Crystal; Symmetry; System; Functional; Remark; Result
(ZrO₂)₀.₃₈₄(Y₂O₃)₀.₁₆₃(TiO₂)₀.₃₁₄(SiO₂)₀.₁₄ glass; -; -; ML-r2SCAN with HSE06's shift; "a learned potential made the glass; this method failed a lab check"; real part of the refractive index at 633 nm 2.096
MgHfP₂O₈; No. 147; -; ML-r2SCAN; -; maximum phonon gap 300 cm^-1
Al₂Ga₂Cd₂Ti₉C₅; No. 160; -; ML-r2SCAN; -; cohesive energy 5.51 eV per atom
Ca5SnTe6; C2/m; at 300 K; ML-r2SCAN+rVV10; -; κL 4.3 W/m·K
ZnRuTa; No. 63; -; ML-r2SCAN; -; smallest eigenvalue of the unscreened plasma frequency tensor 3.68 eV
SrAl2TiO6; C2/c; at 300 K; ML-r2SCAN; -; lattice thermal conductivity including grain-boundary scattering (100 nm grains) 3.09 W/m·K
C12H14N6Ni; P-1; -; ML-HSE06; -; predicted min. direct gap 3.93 eV
Sn₂Ca₆O₇F₂; No. 147; -; ML-r2SCAN; -; cv at 298 K 0.572 J/(g K)